* rhombohedral Ba$_5$Ra$_5$Sb$_6$F$_2$ [R$\bar{3}$c, no. 167], radium vacancy diffusion, ion charge: 2, path: the easiest: ML-r2SCAN+rVV10 on a learned potential's paths E$_{mig}$ 1.1 eV